Estimates, from a fitted model

Assume the ML-estimated band gap of Cr0.97Zr0.03AgP2S6 is 1.2 eV.
Assume the ML-estimated band gap of ZnSc2S1.93Se2.07 is 1.6 eV.